# Estimates from a network trained on simulations

| Crystal | Space group | Case | Functional | Remark | Result |
|---|---|---|---|---|---|
| Br1 Cl2 Hg1 Li2 | #155 | - | ML-r2SCAN+rVV10 | - | mh* 2.90 m₀ |
| bilayer LaAgP2Se6 | - | - | ML-r2SCAN+rVV10 | this method failed a lab check | interlayer separation energy 0.261 J/m^2 |
| α-Zr2N2S | - | nitrogen self-interstitial | ML-r2SCAN with HSE06 band edges | further charges may be stable | (−/0) CTL above the VBM 0.52 eV |
| Cu2 Pt1 | #139 | (103) slab | ML-r2SCAN+rVV10 | - | vacuum work function 5.15 eV |